Estimated by a model fitted to DFT

With estimated r²SCAN+rVV10, we obtain for Sb(0001) on VN(110) (rock salt structure) (remark: this method has passed no lab check, and failed one on pairs that react) a work of separation of 1.3 J/m².
Calculations on fcc Au(100) covered by B2 VTc(111) with estimated r²SCAN+rVV10 yield a work of separation of 3.5 J/m².
With estimated r²SCAN+rVV10, we obtain for hexagonal LaSeF(10-10) covered by wurtz-stannite Cu2HgSiSe4(010) a work of separation of 0.3 J/m².
Calculations on tetragonal Ca2ZnN2(001) covered by D03 LaMg3(100) with estimated r²SCAN+rVV10 (remark: this method failed a lab check: work of separation) yield a work of separation of 1.8 J/m².